ML-r²SCAN+rVV10 with HSE06 band edges predicts that Cmc21 WP2(111) on I-42d CaGeN2(001) (remark: this method failed a lab check) has a p-type Schottky barrier of 1.88 eV.

ML-r²SCAN+SOC predicts that Ba2GaAlS5 (Cmc2_1) has a CB spin splitting of 0.0 meV.

ML-r²SCAN shifted to the HSE06 gap+SOC predicts that CsRb2CaBr5 (Immm) has a birefringence (λ = 589 nm) of 0.0144.

ML-r²SCAN+rVV10 predicts that amorphous As38Si4Ga58 (remark: a learned potential made the glass) has a mean coordination number of 4.5.